amorphous hafnium oxynitride (N/(N+O) = 0.37) by ML-r2SCAN+rVV10 (remark: a learned potential made the glass) → mass density 10.04 g/cm3
amorphous In51Si28Hf21 oxide by ML-r2SCAN+rVV10 (remark: a learned potential made the glass) → mass density 6.17 g/cm3
a-Lu0.33Ca0.31Al0.24Si0.12O1.41 by ML-r2SCAN+rVV10 (remark: a learned potential made the glass) → mass density 5.11 g/cm3
amorphous Ti65Zr24Ga11 oxide by ML-r2SCAN+rVV10 (remark: a learned potential made the glass) → mass density 4.46 g/cm3
a-Si0.84Pb0.16O1.84 by ML-r2SCAN+rVV10 (remark: a learned potential made the glass) → mass density 3.23 g/cm3
W0.61P0.27Si0.12 metallic glass by ML-r2SCAN meta-GGA (remark: a learned potential made the glass) → mass density 13.67 g/cm3
amorphous Sb44As27S26Se3 by ML-r2SCAN+rVV10 (remark: a learned potential made the glass) → mass density 5.00 g/cm3
Mo0.63W0.37 metallic glass by ML-r2SCAN meta-GGA (remark: a learned potential made the glass) → mass density 13.36 g/cm3
amorphous Bi26In26Ga17Te31 by ML-r2SCAN+rVV10 (remark: a learned potential made the glass) → mass density 6.50 g/cm3
amorphous Si87Sb13 oxide by ML-r2SCAN+rVV10 (remark: a learned potential made the glass) → mass density 2.67 g/cm3
a-Ti0.75Nb0.25O2.12 by ML-r2SCAN+rVV10 (remark: a learned potential made the glass) → mass density 4.14 g/cm3
a-La0.8Si0.14Hf0.06O1.6 by ML-r2SCAN+rVV10 (remark: a learned potential made the glass) → mass density 6.08 g/cm3
amorphous Al40Si25Hf22Y13 oxide by ML-r2SCAN+rVV10 (remark: a learned potential made the glass) → mass density 4.78 g/cm3
a-Ge0.43Se0.31S0.16Sb0.1 by ML-r2SCAN+rVV10 (remark: a learned potential made the glass) → mass density 4.59 g/cm3
a-Si0.62La0.21Ti0.17O1.9 by ML-r2SCAN+rVV10 (remark: a learned potential made the glass) → mass density 3.50 g/cm3
a-Sn0.56Ta0.32Te0.12O2.16 by ML-r2SCAN+rVV10 (remark: a learned potential made the glass) → mass density 6.83 g/cm3
a-In0.66Zn0.27Sn0.07Ox by ML-r2SCAN+rVV10 (remark: a learned potential made the glass) → mass density 6.62 g/cm3
a-Sr0.43Nb0.37Hf0.1Al0.1O1.71 by ML-r2SCAN+rVV10 (remark: a learned potential made the glass) → mass density 4.89 g/cm3
a-Sn0.4In0.29Ga0.19Zn0.12O1.64 by ML-r2SCAN+rVV10 (remark: a learned potential made the glass) → mass density 6.40 g/cm3
Ni0.45Zr0.3B0.17C0.08 metallic glass by ML-r2SCAN meta-GGA (remark: a learned potential made the glass) → mass density 7.34 g/cm3
Mo0.51B0.21Zr0.15Ni0.13 metallic glass by ML-r2SCAN meta-GGA (remark: a learned potential made the glass) → mass density 8.47 g/cm3
a-Ta0.47Ba0.35Mg0.18O1.7 by ML-r2SCAN+rVV10 (remark: a learned potential made the glass) → mass density 6.47 g/cm3
a-Si0.82P0.14Ge0.04O2.07 by ML-r2SCAN+rVV10 (remark: a learned potential made the glass) → mass density 2.32 g/cm3
a-Te0.36Pb0.33As0.31 by ML-r2SCAN+rVV10 (remark: a learned potential made the glass) → mass density 6.63 g/cm3